Machine-learning estimates, not calculations

Q: What does ML-predicted HSE06 give for Al on Hf's site next to Nb on Hf's site in HfO2 (space group Pca21) (remark: shallow levels aren't counted)?
A: The E(4-/5-) - E_VBM is 5.91 eV.

Q: What does ML-predicted HSE06 give for a Ta substitutional on Al neighboring a Br substitutional on O in sapphire (Al2O3) (remark: shallow levels aren't counted)?
A: The E(3+/2+) - E_VBM is 4.17 eV.